Machine-learning estimates, not calculations

At the ML-predicted HSE06 level, C on O's site next to F on O's site in rutile GeO2 (remark: shallow levels aren't counted) shows a ε(+7/+5) referenced to the valence band edge of 0.42 eV. At the ML-HSE06 level, a Li atom occupying a Zr site paired with a Cr atom at an interstitial site in HfZrO4 [Pc] (an ordered alloy) (remark: shallow levels aren't counted) shows a transition level above valence band (-1/-2) of 3.66 eV. At the estimated HSE06 level, the 1NN complex of Ca at a site normally held by Sn with substitutional Si on the Sn site in rutile SnO2 (remark: shallow levels aren't counted) shows a 0/-1 level, VBM-referenced of 1.08 eV. At the estimated HSE06 level, Na occupying one Ga site next to interstitial F in beta-Ga2O3 (remark: shallow levels aren't counted) shows a position of the -2/-3 level above the VBM of 2.31 eV. At the surrogate HSE06 level, a nearest-neighbor pair of La on the Al site and Hf at an Al site in w-AlN (remark: shallow levels aren't counted) shows a transition level above valence band (+2/+1) of 0.14 eV. At the ML-estimated HSE06 level, Li replacing a Sc atom next to a Cl atom at an interstitial site in C-type Sc2O3 (remark: shallow levels aren't counted) shows a ε(0/-1) above the valence band maximum of 1.42 eV. At the ML-predicted HSE06 level, Pd on C's site next to interstitial O in 4H-SiC (remark: shallow levels aren't counted) shows a +1/0 thermodynamic level (from VBM) of 1.26 eV. According to ML-predicted HSE06, Al on Si's site next to Fe on Si's site in α-quartz SiO2 (remark: shallow levels aren't counted) has a transition level above valence band (-1/-2) of 3.65 eV.